Estimates, from a fitted model

compound | ML-estimated optical dielectric constant
tellurium disulfide | 8.9
Yb3InO6 (R-3) | 3.72
Ge2SeS4Cl2 | 4.78
Cd3BS5 | 5.5
YbPF8 | 1.81
YZn7O12 | 4.01
KC2S5 | 3.91
In3AlSb4 | 13.2